Sr3Au2Ni2 (space group C2/m)
functional: ML-DFT-r2SCAN
universal anisotropy index: 0.53

PdRuCr4 (space group P63/mmc)
functional: ML-DFT-r2SCAN
universal anisotropy index: 0.192

SrBi2S4 (space group Cmcm)
functional: ML-r2SCAN+rVV10
universal anisotropy index: 0.65

Ca3Ni2Ag7 (space group R-3m)
functional: ML-DFT-r2SCAN
universal anisotropy index: 0.39

CaIn2B4Pd4Pt12S (space group C2/m)
functional: ML-DFT-r2SCAN
universal anisotropy index: 0.84

Sr4CaB3P6 (space group Im-3m)
functional: ML-DFT-r2SCAN
universal anisotropy index: 0.255

Ho2Ni2Bi (space group Cmmm)
functional: ML-DFT-r2SCAN
universal anisotropy index: 0.99

Ca3RhZn (space group Pmmn)
functional: ML-DFT-r2SCAN
universal anisotropy index: 1.19

Si6RuGe (space group Pm-3)
functional: ML-DFT-r2SCAN
universal anisotropy index: 0.163

Ag2HgSnSe2S2 (space group Fmm2)
functional: ML-r2SCAN+rVV10
universal anisotropy index: 1.34

MgZr2Ta3 (space group I4/mcm)
functional: ML-DFT-r2SCAN
universal anisotropy index: 0.65

Ca2ZnGa (space group Fm-3m)
functional: ML-DFT-r2SCAN
universal anisotropy index: 1.66

Sc3AgGa2 (space group P-3m1)
functional: ML-DFT-r2SCAN
universal anisotropy index: 3.3

Ta3SnS8 (space group Imm2)
functional: ML-r2SCAN+rVV10
universal anisotropy index: 6.8

TiTa2Re3 (space group P4/mmm)
functional: ML-DFT-r2SCAN
universal anisotropy index: 0.225

Ho2BeS4 (space group Pnma)
functional: ML-DFT-r2SCAN
universal anisotropy index: 0.150

LaYMgN2 (space group Immm)
functional: ML-DFT-r2SCAN
universal anisotropy index: 0.277

ZnGe (space group Cmcm)
functional: ML-DFT-r2SCAN
universal anisotropy index: 2.64

V3PC (space group Pm-3m)
functional: ML-DFT-r2SCAN
universal anisotropy index: 0.253

Ru2AlB (space group Cmcm)
functional: ML-DFT-r2SCAN
universal anisotropy index: 0.145

(NH4)2PO3F·H2O (space group P21/c)
functional: ML-r2SCAN+rVV10
universal anisotropy index: 1.22

NbTe3WS (space group P3m1)
functional: ML-DFT-r2SCAN
universal anisotropy index: 2.67

Zr3Ti6Ga5B10 (space group P63/mmc)
functional: ML-DFT-r2SCAN
universal anisotropy index: 0.072

La3NdHf4O14 (space group R-3m)
functional: ML-DFT-r2SCAN
universal anisotropy index: 0.0159